Estimates, from a fitted model

compound | ML-estimated band gap [eV]
HgLi3B9P6S31 3.0
Al1.61Ga0.39HgS4 3.1
Cu6PS5Br0.8Cl0.2 2.2
CsSnBr2.8Cl0.2 [Pm-3m] 1.9
CsYS2O6 [Pnma] 6.0
Ga0.8Al0.2N5O14 4.2
BiGaTb4Te9 0.57
Sc2ZnSe2.31S1.69 1.6
TlHfRbS3 1.9
MoS1.88Te0.12 1.7
Co2BaS3 0.63
Mo2Zn5Ti2O15 3.2
La2.88Ce0.12PSe5N2 [Cc] 1.7
ZnCa2O2Cl2 4.2
DyP0.6V1.4BiO8 2.8
ZnLi2SiSe4 [Pc] 3.1
CrSe0.8S1.2 0.9
Se1.5Ge0.69W0.31O0.5 1.7
MgGeP2 2.1
Sr0.95Cd0.05Se 3.7
Te0.7Se0.3 0.71
ZnBa2TeO6 3.7
Ga0.62Cu0.6033Ag0.0318Ge0.375S2 2.4
Sm0.2In1.8O3 3.7